Task: estimate the ML-RPBE result for a (101)-oriented surface of Tl2NbO3F (I4mm).
Answer: ΔE_ads(OH) at the RPBE level 1.26 eV